Estimated by a model fitted to DFT

When P41212 Ti5Si4(100) on R-3m KYS2(0001) is calculated with ML-estimated r²SCAN+rVV10 (remark: this method failed a lab check: work of separation), the ideal work of separation is 0.41 J/m^2.
When Fm-3m Fe3Si(110) on Pnma Sb2Se3(101) is calculated with ML-estimated r²SCAN+rVV10 (remark: this method failed a lab check: work of separation), the ideal work of separation is 2.03 J/m^2.
We ran ML-estimated r²SCAN+rVV10 on ScTe (10-10) [P63/mmc] on a Co2MnSi (111) [Fm-3m] substrate and found that its ideal work of separation is 2.05 J/m^2.
When TbMg (100) [Pm-3m] on a PbS (100) [Fm-3m] substrate is calculated with ML-estimated r²SCAN+rVV10 (remark: this method failed a lab check: work of separation), the ideal work of separation is 2.4 J/m^2.
When HgIn (10-14) [R-3m] on a Co (10-10) [P63/mmc] substrate is calculated with ML-estimated r²SCAN+rVV10, the ideal work of separation is 2.28 J/m^2.
We ran ML-estimated r²SCAN+rVV10 on YPt3 (110) [Pm-3m] on a Bi2O2Se (112) [I4/mmm] substrate (remark: this method failed a lab check: work of separation) and found that its ideal work of separation is 2.13 J/m^2.
When Al (110) [Fm-3m] on a Mg3Sb2 (01-11) [P-3m1] substrate is calculated with ML-estimated r²SCAN+rVV10 (remark: this method failed a lab check: work of separation), the ideal work of separation is 0.7 J/m^2.
We ran ML-estimated r²SCAN+rVV10 on P4/mcc NbTe4(100) on Ibam Ba2ZnAs2(010) (remark: this method failed a lab check: work of separation) and found that its ideal work of separation is 0.68 J/m^2.